Q: What does ML-r2SCAN+rVV10 give for monoclinic Cs<sub>2</sub>KAg<sub>2</sub>BS<sub>4</sub> (C2/c, No. 15) (temperature: 300)?
A: The average lattice thermal conductivity κ<sub>L</sub> at 300 K without isotope scattering (Boltzmann transport equation, r2SCAN) is 0.37 W m⁻¹ K⁻¹.

Q: What does ML-r2SCAN give for the monoclinic SrGd<sub>2</sub>O<sub>4</sub>(10-1) surface (P2<sub>1</sub>, No. 4)?
A: The E<sub>ads</sub>(H) from r2SCAN is 0.58 eV.

Task: estimate the ML-r2SCAN result for the neutral Vac<sub>Si</sub> defect in hexagonal MnGaSi (P622, No. 177) (Si-rich regime).
Answer: defect formation energy 1.36 eV

Q: What does ML-r2SCAN give for tetragonal TiCdAl<sub>2</sub>As<sub>4</sub> (I-4, No. 82) (remark: without LO-TO splitting)?
A: The highest-frequency Γ mode without LO–TO splitting is 361 cm⁻¹.

Task: estimate the ML-r2SCAN+U result for CdHfO3 (Pna21).
Answer: average linear thermal expansion coefficient at 300 K 6.7 ×10⁻⁶ K⁻¹

Q: What does ML-r2SCAN+rVV10 with HSE06 band edges give for the R-3m PdCoO<sub>2</sub> (0001)/C2/c gadolinium niobate (010) interface (remark: this method failed a lab check; 4f levels left out)?
A: The n-type Schottky barrier is 1.25 eV.

Task: estimate the ML-r2SCAN result for W<sub>56</sub>Zr<sub>44</sub> metallic glass (remark: a learned potential made the glass; the modulus is about 15% above a fully relaxed glass's).
Answer: Young's modulus 116 GPa

Task: estimate the ML-HSE06 result for the N<sub>Ge</sub> defect in orthorhombic La<sub>2</sub>GeO<sub>4</sub>(CO<sub>3</sub>) (Aem2, No. 39) (remark: further charges may be stable).
Answer: ε(0/-1) − E<sub>v</sub> 3.00 eV

Q: What does ML-r2SCAN give for hexagonal TlSb (thallium antimonide) (P6<sub>3</sub>mc, No. 186)?
A: The compression modulus is 35.7 GPa.

Q: What does ML-r2SCAN+rVV10 give for P6<sub>3</sub>/mmc tungsten diselenide (0001) with a Fm-3m K<sub>2</sub>Pt (110) overlayer (remark: this method failed a lab check)?
A: The work of interfacial separation is 0.36 J m-2.

Q: What does ML-r2SCAN with HSE06's shift give for amorphous Ge43Ta38Te19 oxide (remark: a learned potential made the glass; this method failed a lab check)?
A: The predicted Tauc gap is 4.49 eV.

Task: estimate the ML-HSE06 result for a-Ge<sub>0.76</sub>Al<sub>0.24</sub>O<sub>x</sub>N<sub>y</sub> (N/(N+O) = 0.17) (remark: a learned potential made the glass).
Answer: predicted E<sub>g</sub> including tail states 3.87 eV

Task: estimate the ML-r2SCAN result for monoclinic Rb<sub>4</sub>V<sub>2</sub>O<sub>7</sub> (C2/m, No. 12).
Answer: conduction-band effective mass 6.5 m_0

Task: estimate the ML-r2SCAN result for MgAg6Sn2 (P4/mmm).
Answer: compression modulus 78 GPa

Q: What does an ML model of the study of a defect (r2SCAN+rVV10, against HSE06's band edges) give for Nb on P's site in Mg3P2 (Ia-3) (remark: further charges may be stable)?
A: The defect formation energy at mid-gap under the most favorable growth conditions is 2.97 eV.

Task: estimate the ML-r2SCAN result for tetragonal Nd<sub>4</sub>Si<sub>2</sub>O<sub>7</sub>S<sub>3</sub> (I4<sub>1</sub>/amd, No. 141) (remark: 4f levels left out).
Answer: predicted energy gap 3.00 eV

Task: estimate the ML-r2SCAN result for tetragonal YNi<sub>2</sub>B<sub>2</sub>C (yttrium nickel borocarbide) (I4/mmm, No. 139).
Answer: intrinsic resistivity at 300 K 27.3 micro-ohm cm

Task: estimate the ML-r2SCAN result for hexagonal Si<sub>2</sub>GaN (P6<sub>3</sub>/mmc, No. 194).
Answer: compression modulus 121 GPa

Task: estimate the ML-r2SCAN result for the NbPd<sub>3</sub>/zinc telluride (110) metal-semiconductor junction.
Answer: interfacial energy σ 0.72 J m-2

Q: What does ML-r2SCAN+rVV10 give for a dilute Pt solute in Sn (R-3m)?
A: The enthalpy of dissolution of the solute from its elemental form is -0.07 eV.

Task: estimate the ML-r2SCAN on a learned potential's paths result for Ni vacancy (Vac<sub>Ni</sub>) diffusion in antiperovskite Ni<sub>3</sub>CuN (path: the easiest).
Answer: diffusion energy barrier 0.96 eV

Task: estimate the ML-r2SCAN+D3 result for amorphous Ge11Te89 (remark: a learned potential made the glass).
Answer: predicted energy gap excluding band tails 0.89 eV

Task: estimate the ML-r2SCAN result for BaSc2As2O (P4/mmm).
Answer: shear modulus μ 46.7 GPa

Q: What does ML-r2SCAN give for rhombohedral ScZnGa (R-3, No. 148)?
A: The predicted energy gap is 0.00 eV.

Task: estimate the ML-r2SCAN+rVV10 result for rhombohedral InAt<sub>3</sub> (R-3, No. 148).
Answer: formation energy from the elements -0.44 eV/atom

Task: estimate the ML-r2SCAN result for orthorhombic Co<sub>3</sub>Sb<sub>2</sub> (Ibam, No. 72).
Answer: ħω_p 2.66 eV

Q: What does ML-HSE06 + spin-orbit coupling give for the Cd<sub>0.125</sub>Mg<sub>0.875</sub>S/Zn<sub>0.125</sub>Cd<sub>0.875</sub>S<sub>0.625</sub>Se<sub>0.375</sub> heterojunction, pseudomorphic on AlAs<sub>0.75</sub>P<sub>0.25</sub>(001) (remark: this method failed a lab check)?
A: The valence band lineup (Cd<sub>0.125</sub>Mg<sub>0.875</sub>S measured from Zn<sub>0.125</sub>Cd<sub>0.875</sub>S<sub>0.625</sub>Se<sub>0.375</sub>) is -1.16 eV.

Task: estimate the ML-r2SCAN+rVV10 result for a-P<sub>27</sub>Sb<sub>15</sub>Se<sub>58</sub> (remark: a learned potential made the glass).
Answer: Young's modulus 17.3 GPa

Task: estimate the ML-r2SCAN+rVV10 with HSE06 band edges result for single-layer phosphorene/Cu<sub>3</sub>Au (111) (remark: this method failed a lab check).
Answer: n-type Schottky barrier 0.45 eV

Task: estimate the ML-HSE06 + spin-orbit coupling result for the In<sub>0.0625</sub>Ga<sub>0.9375</sub>Sb/In<sub>0.75</sub>Ga<sub>0.25</sub>As heterojunction, pseudomorphic on InP(001) (remark: this method failed a lab check).
Answer: valence band lineup (In<sub>0.0625</sub>Ga<sub>0.9375</sub>Sb measured from In<sub>0.75</sub>Ga<sub>0.25</sub>As) 0.81 eV

Task: estimate the ML-r2SCAN result for triclinic K<sub>3</sub>Ba<sub>3</sub>Dy<sub>2</sub>As<sub>3</sub>O<sub>12</sub> (P1, No. 1).
Answer: high-frequency dielectric constant ε<sub>∞</sub> 3.45

Task: estimate the ML-r2SCAN+U+rVV10 result for monoclinic KIn<sub>2</sub>I<sub>8</sub> (C2/m, No. 12).
Answer: conduction-band effective mass 1.50 m_0